The ML-estimated heat of formation shown by V1.13Se1.6Te0.4 is -0.71 eV atom⁻¹. The ML-estimated dielectric constant shown by Cu3Sc4O9 is 17. The ML-estimated E_g shown by Bi1.04Sb0.96Te3 is 0.50 eV. The ML-estimated thermal conductivity shown by Ti2PSe2 is 5.5 W/(m K). The ML-estimated modulus of elasticity shown by Mo0.07V0.93C is 567 GPa. The ML-estimated Debye temperature shown by Mn4Ge7 is 518 kelvin. The ML-estimated Debye temperature shown by HfAl4Fe2 is 444 kelvin. The ML-estimated Debye temperature shown by Al4CeSi2N is 447 kelvin.